Estimated by a model fitted to DFT

4H-SiC, Ge_Si-Be_i complex by surrogate HSE06 → binding energy (attraction positive) for Ge_Si(0) + Be_i(+2) → Ge_Si–Be_i(+2) 0.14 eV